Estimates for ideal, clean interfaces

CrB-type NiB (110)/cubic Mo3Si (110) / ML-predicted r²SCAN+rVV10 / work of separation per unit area: 5.84 J/m2
tetragonal HfH2 (101)/orthorhombic YSi (111) / ML-predicted r²SCAN+rVV10 / work of separation per unit area: 1.78 J/m2
L21 Co2FeAl (110)/hexagonal Zr5Si3 (10-10) / ML-predicted r²SCAN+rVV10 / work of separation per unit area: 4 J/m2
tetragonal Mo5Si3 (101)/Chevrel-phase Mo3Te4 (10-11) / ML-predicted r²SCAN+rVV10 / work of separation per unit area: 2.31 J/m2
L12 Ni3Si (100)/orthorhombic NiSi (011) / ML-predicted r²SCAN+rVV10 / work of separation per unit area: 4.18 J/m2
B2 YAg (110)/hexagonal YGa2 (11-20) / ML-predicted r²SCAN+rVV10 / work of separation per unit area: 2.31 J/m2
Fm-3m Ni(100) on R-3c Al2O3(0001) / ML-predicted r²SCAN+rVV10 (remark: this method failed a lab check: work of separation) / work of separation per unit area: 1.52 J/m2
marcasite-type NiSb2 (101)/hexagonal Ti2AlC (0001) / ML-predicted r²SCAN+rVV10 / work of separation per unit area: 3.22 J/m2
cubic NaCl (100)/tetragonal Sr2TiO4 (001) / ML-predicted r²SCAN+rVV10 / work of separation per unit area: 0.9 J/m2
cubic CaF2 (110)/perovskite KMgH3 (100) / ML-predicted r²SCAN+rVV10 / work of separation per unit area: 0.59 J/m2
orthorhombic Pd3S (001)/half-Heusler ThNiSn (110) / ML-predicted r²SCAN+rVV10 (remark: this method failed a lab check: work of separation) / work of separation per unit area: 3.14 J/m2
Pa-3 PdAs2(100) on P63/mmc Ti3SiC2(10-12) / ML-predicted r²SCAN+rVV10 / work of separation per unit area: 2 J/m2